Surrogate-model predictions for possibly hypothetical materials.

La8Ba2Sn in C2/m; ML-r2SCAN meta-GGA; elastic constant (C44): 16 GPa
CdReO4Cl in C2/m; ML-r2SCAN meta-GGA; elastic constant (C44): 8 GPa
Y5BTe4 in I4; ML-r2SCAN+rVV10; elastic constant (C44): 28 GPa
MgZn3Bi2Sb2 in P2/c; ML-r2SCAN+rVV10; elastic constant (C44): 21 GPa
CoSb(PO4)2 in P2_1/c; ML-r2SCAN+U; elastic constant (C44): 45 GPa
Y4Ge2P4Se7S4 in P2_1; ML-r2SCAN+rVV10; elastic constant (C44): 22 GPa
La3Y6Si3B4Ru6 in Pm; ML-r2SCAN meta-GGA; elastic constant (C44): 47 GPa
HfTiGe2 in P2; ML-r2SCAN meta-GGA; elastic constant (C44): 74 GPa
SrMnP2O7 in P-4; ML-r2SCAN+U; elastic constant (C44): 32 GPa
RbNdO2 in R-3m; ML-r2SCAN meta-GGA; elastic constant (C44): 29 GPa
Cu3Al2 in C2/m; ML-r2SCAN meta-GGA; elastic constant (C44): 79 GPa
SrGaP in P-6; ML-r2SCAN+rVV10; elastic constant (C44): 39 GPa
Ba2CaYb4Gd2Si6 in P4/mbm; ML-r2SCAN meta-GGA; elastic constant (C44): 32 GPa
GaNb3(PO4)6 in R3; ML-r2SCAN meta-GGA; elastic constant (C44): 54 GPa
Pt8H20Cu4N2O18P4 in P-1; ML-r2SCAN+rVV10; elastic constant (C44): 21 GPa
Pt5InTe in P4/mmm; ML-r2SCAN meta-GGA; elastic constant (C44): 42 GPa